Within ML-r2SCAN+rVV10, the (01-13) surface of SiTe2 (P-3m1) is found to have a surface energy of 0.22 J/m2.